Machine-learning estimates, not calculations

theta-Al2O3 (C2/m), nearest-neighbor pair of a Fe atom at an interstitial site and a C atom occupying an Al site by surrogate HSE06 (remark: shallow levels aren't counted) → E(-1/-2) − E_VBM 6.04 eV
4H-SiC, nearest-neighbor pair of an extra, interstitial Cl atom and substitutional O on the C sublattice by ML-estimated HSE06 (remark: shallow levels aren't counted) → +3/+1 charge-state transition energy above the VBM 0.4 eV